ML estimates:

amorphous Sb32La4S64; ML-r2SCAN+rVV10 (remark: a learned potential made the glass); density 3.96 g/cm³
Hg2Cd2BeTe5 (space group I-4m2, #119), (1110) surface, from the bulk band edges; ML-r2SCAN+rVV10; ionization energy 5.20 eV